# Properties predicted by machine learning for known or invented materials (not simulated directly)

KCaSb [P63/mmc]
functional: ML-r2SCAN+rVV10
m$_{dh}$*: 0.84 m0

TlSmTe2 [R-3m]
functional: ML-r2SCAN+rVV10
m$_{dh}$*: 0.220 m0